Estimated by a model fitted to DFT

Compound  Method  Remark  Work of separation [J/m²]
hexagonal Ta2AlC(0001) on an orthorhombic MoO3(100) substrate  estimated r2SCAN+rVV10  this method failed a lab check: work of separation  3.4
body-centered tetragonal In(001) on a monoclinic TiO(20-1) substrate  estimated r2SCAN+rVV10  -  1.5
orthorhombic AgCuS(100) on a tetragonal CsN3(100) substrate  estimated r2SCAN+rVV10  -  0.4
α-Pt2Si(101) on a cubic ZnSe(111)A substrate  estimated r2SCAN+rVV10  this method failed a lab check: work of separation  1.2